At the ML-r²SCAN level, a neutral missing carbon atom (v_C) in Ti25Mo5C29 in P4, No. 75 (C-rich limit) shows an energy of formation of -0.11 eV.
According to ML-r2SCAN+U, a neutral missing oxygen atom (v_O) in W(SbO3)(SbO4) in C2, No. 5 (O-rich limit) has an energy of formation of 2.24 eV.
At the ML-r²SCAN level, a neutral missing copper atom (v_Cu) in CBTS in Ama2, No. 40 (Cu-rich limit) shows an energy of formation of 0.59 eV.
At the ML-r²SCAN level, a neutral Tl vacancy in KTlHg2Te4 in I-42m (Tl-rich) shows an energy of formation of 1.84 eV.
At the ML-r²SCAN level, a neutral Se vacancy in Li2BeGeSe4 in I-4 (Se-rich) shows an energy of formation of 2.35 eV.
According to ML-r²SCAN, a neutral missing nitrogen atom (v_N) in SrBeHf2N4 in Cmcm, No. 63 (N-rich limit) has an energy of formation of 3.14 eV.
At the ML-r2SCAN+rVV10 level, a neutral C vacancy in C3H10N9NaO5 in Pc (C-rich) shows an energy of formation of 0.87 eV.
According to ML-r²SCAN, a neutral missing germanium atom (v_Ge) in Bi4GeS7 in C2/m, No. 12 (Ge-rich limit) has an energy of formation of 1.22 eV.
At the ML-r²SCAN level, a neutral missing copper atom (v_Cu) in Lu2Cu2O5 in Pnma, No. 62 (Cu-rich limit) shows an energy of formation of 2.36 eV.
According to ML-r²SCAN, a neutral missing indium atom (v_In) in BaSrIn2Se5 in C2/m, No. 12 (In-rich limit) has an energy of formation of 3.25 eV.
According to ML-r²SCAN, a neutral Ce vacancy in Ba4Ce3O10 in I4/mmm (Ce-rich) has an energy of formation of 14.28 eV.
According to ML-r²SCAN, a neutral Se vacancy in MgScAlSe4 in Imma (Se-rich) has an energy of formation of 2.97 eV.
At the ML-r²SCAN level, a neutral missing platinum atom (v_Pt) in In3Ga4Cu3Ge5Pt3 in P3m1, No. 156 (Pt-rich limit) shows an energy of formation of 1.92 eV.
According to ML-r²SCAN, a neutral O vacancy in KCuU2V2O12 in P21/c (O-rich) has an energy of formation of 3.63 eV.
At the ML-r2SCAN+rVV10 level, a neutral missing selenium atom (v_Se) in TaSiSe in P4/nmm, No. 129 (Se-rich limit) shows an energy of formation of 3.15 eV.
At the ML-r2SCAN+U level, a neutral missing oxygen atom (v_O) in selenium dioxide in Ama2, No. 40 (O-rich limit) shows an energy of formation of 1.67 eV.
According to ML-r²SCAN, a neutral missing oxygen atom (v_O) in MgInAlO4 in P4_122, No. 91 (O-rich limit) has an energy of formation of 5.01 eV.
According to ML-r²SCAN, a neutral missing yttrium atom (v_Y) in YHf3N4 in P6_3/mmc, No. 194 (Y-rich limit) has an energy of formation of 2.46 eV.
According to ML-r²SCAN, a neutral missing iridium atom (v_Ir) in Ir4B3 in C2/c, No. 15 (Ir-rich limit) has an energy of formation of 1.38 eV.
At the ML-r2SCAN+U level, a neutral missing germanium atom (v_Ge) in FeCoSnGeO6 in P-1, No. 2 (Ge-rich limit) shows an energy of formation of 4.32 eV.
At the ML-r²SCAN level, a neutral Au vacancy in Au3AsSe4 in Pmn21 (Au-rich) shows an energy of formation of 0.29 eV.
At the ML-r²SCAN level, a neutral missing yttrium atom (v_Y) in Y5P3 in P6_3/mcm, No. 193 (Y-rich limit) shows an energy of formation of 1.32 eV.
At the ML-r2SCAN+rVV10 level, a neutral missing indium atom (v_In) in In2AlSb3 in I-4m2, No. 119 (In-rich limit) shows an energy of formation of 2.64 eV.
According to ML-r²SCAN, a neutral N vacancy in Zr5Sc10Ni4N8 in P-31c (N-rich) has an energy of formation of 4.43 eV.
At the ML-r²SCAN level, a neutral missing nitrogen atom (v_N) in Li2MgSiN4 in Pmn2_1, No. 31 (N-rich limit) shows an energy of formation of 1.89 eV.
According to ML-r²SCAN, a neutral missing gallium atom (v_Ga) in RuGa2 in Fm-3m, No. 225 (Ga-rich limit) has an energy of formation of 1.32 eV.
According to ML-r²SCAN, a neutral missing nitrogen atom (v_N) in Fe12Pd4N3 in Im-3m, No. 229 (N-rich limit) has an energy of formation of 0.97 eV.
At the ML-r2SCAN+U level, a neutral missing oxygen atom (v_O) in YBi11W4Se4O42 in P1, No. 1 (O-rich limit) shows an energy of formation of 0.93 eV.
According to ML-r²SCAN, a neutral missing palladium atom (v_Pd) in Pd2TiAu in Fm-3m, No. 225 (Pd-rich limit) has an energy of formation of 1.27 eV.
According to ML-r2SCAN+rVV10, a neutral missing mercury atom (v_Hg) in HgIn2Te in R-3m, No. 166 (Hg-rich limit) has an energy of formation of 0.54 eV.
At the ML-r²SCAN level, a neutral missing nitrogen atom (v_N) in LiTa9Fe4N16 in C2, No. 5 (N-rich limit) shows an energy of formation of 1.52 eV.
At the ML-r²SCAN level, a neutral missing nitrogen atom (v_N) in Th3Ti3In2N2 in Pm-3m, No. 221 (N-rich limit) shows an energy of formation of 4.44 eV.